Approximate values from a learned model for possibly hypothetical materials (not simulated directly)

Calculations on the (101) surface of Ca6Sn7Te10C (C2/m) with ML-DFT (r2SCAN) yield a surface formation energy of 0.28 J/m².

Calculations on RbSnGeSiP3 (I4/m) with ML-r²SCAN+rVV10 yield a compression modulus of 21.9 GPa.

Calculations on tantalum hafnium lanthanum oxide glass (Ta₀.₆Hf₀.₃₃La₀.₀₇O₂.₂₆₅) with ML-r²SCAN with HSE06's shift (remark: a learned potential made the glass; this method failed a lab check) yield a predicted optical band gap Eg from the Tauc plot of 4.82 eV.

With ML-DFT (r2SCAN), we obtain for Ti3Co4Ge4 (Immm) a ΔEf of -0.43 eV per atom.

Calculations on Sb replacing Se (Sb(Se)) in rhombohedral ScSiSe₃ (R3̄) with ML-hybrid DFT (HSE06) (remark: further charges may be stable) yield a (1+/0) CTL above the VBM of 0.88 eV.

With ML-r²SCAN+rVV10, we obtain for amorphous Ge22Te56S22 (remark: a learned potential made the glass) a modulus of elasticity in tension of 19.0 GPa.

Calculations on interstitial Ba in BaSn2P2 (P-3m1) with ML-hybrid DFT (HSE06) (remark: further charges may be stable) yield a (1+/0) CTL above the VBM of 0.42 eV.

Calculations on hexagonal ScCu₁₅ (P6̄m2) with ML-DFT (r2SCAN) yield a plasma energy ħω_p of 5.28 eV.

With ML-DFT (r2SCAN), we obtain for trigonal RbNaTiF₆ (P312) (remark: without LO-TO splitting) a highest phonon wavenumber at q = 0 (without LO–TO splitting) of 591 cm⁻¹.

Calculations on indium tin hafnium oxide glass (In₀.₄₆Sn₀.₄₁Hf₀.₁₃O₁.₇₇) with ML-r²SCAN+rVV10 (remark: a learned potential made the glass) yield a volumetric mass density of 7.11 g/cm³.

With an ML model of the study of adsorption in HSE06+D4 (starting from r²SCAN+rVV10's structures), we obtain for a (100)-oriented surface of orthorhombic Hf₆Zr₄C₄Se₅ (Pbcn) a ΔE_ads of H (HSE06-D4) of -1.08 eV.

With ML-hybrid DFT (HSE06), we obtain for a (010)-oriented surface of orthorhombic Mn₂MgSiS₄ (Pmn2₁) (from the bulk band edges) an ionisation energy of 6.15 eV.

Calculations on trigonal Zr₉C₈Sb₂ (P3̄m1) with ML-DFT (r2SCAN) yield a rigidity modulus of 99 GPa.

Calculations on Cmc21 Si2N2O(110) on P63/mmc MoTe2(0001) with ML-r²SCAN+rVV10 with HSE06 band edges yield a band offset VBM(Si₂N₂O) − VBM(MoTe₂) of -1.77 eV.

With ML-r²SCAN+rVV10 with HSE06 band edges, we obtain for monolayer HfSe₂ on a NiTe₂ electrode (remark: this method failed a lab check) an n-type SBH of 0.25 eV.

Calculations on the interface of InGaSb (31.25% In) with GaPSb (87.5% Sb) on a (001) In₀.₁₈₇₅Al₀.₈₁₂₅Sb substrate with ML-HSE06+SOC (remark: this method failed a lab check) yield a band offset CBM(GaP₀.₁₂₅Sb₀.₈₇₅) − CBM(In₀.₃₁₂₅Ga₀.₆₈₇₅Sb) of -0.02 eV.

Calculations on cubic LaN₃C (Pm3̄m) with ML-DFT (r2SCAN) yield a compression modulus of 120 GPa.

Calculations on the Ni(111)/hexagonal MoTe₂(0001) interface, lattice match 2 with ML-r²SCAN+rVV10 with HSE06 band edges (remark: this method failed a lab check) yield an n-type SBH of 0.43 eV.

With ML-RPBE, we obtain for a (101̄)-oriented surface of monoclinic YSiTe₃ (P2₁/m) an E_ads(O) from RPBE of 0.05 eV.

With ML-r²SCAN+rVV10, we obtain for Fd-3m YIr2(111) on P63mc AlN(11-20) (remark: this method failed a lab check) a work of separation per unit area of 2.45 J/m².

With ML-DFT (r2SCAN), we obtain for Ca2TeO5 (C2/c) a static dielectric constant of 11.4.

With ML-DFT (r2SCAN), we obtain for Ba2Lu2O7 (Imma) an ion-clamped dielectric constant of 3.97.

With ML-r²SCAN+rVV10, we obtain for a (010)-oriented surface of triclinic KGaH₄P₄O₁₄ (P1̄) (from the bulk band edges) an ionisation energy of 7.54 eV.

With ML-r²SCAN and r²SCAN+rVV10, we obtain for monoclinic Y₂Co₄BiSbSe₁₀ (Cm) a static dielectric constant of 32.1.

With ML-DD-r²SCANH with spin-orbit coupling, we obtain for orthorhombic Bi₂Ge₂O₇ (P2₁2₁2₁) a predicted band-gap energy of 4.85 eV.

Calculations on orthorhombic BaFe₂(P₂O₇)F₂ (Pmmn) with ML-r²SCAN+U (remark: without LO-TO splitting) yield a highest phonon wavenumber at q = 0 (without LO–TO splitting) of 1163 cm⁻¹.

With ML-DFT (r2SCAN), we obtain for boron barium yttrium oxide glass (B₀.₇₅Ba₀.₁₅Y₀.₁O₁.₄₂₅) (remark: a learned potential made the glass) a static dielectric constant of 7.43.

With ML-r²SCAN+rVV10 with HSE06 band edges, we obtain for the BaPd(010)/ZnGa₂Te₄(100) interface (remark: this method failed a lab check) an n-type SBH of 0.72 eV.

With ML-DFT (r2SCAN), we obtain for a (001)-oriented surface of tetragonal MnNiPtZn (I4̄m2) a surface formation energy of 2.01 J/m².

With ML-r²SCAN with HSE06 band edges, we obtain for MgCu2 on ZnSe(110) (remark: this method failed a lab check) an n-type SBH of 0.72 eV.

With ML-r²SCAN on a learned potential's paths, we obtain for Pr migration by the vacancy mechanism in PrLuO3 (Pnma) (charge: 3, path: the easiest) an activation energy for migration of 3.39 eV.

With ML-r²SCAN+rVV10, we obtain for the C-terminated antiperovskite-structured Ti₃AlC(001)/CuZn(110) interface (remark: this method failed a lab check) an interface separation energy of 2.78 J/m².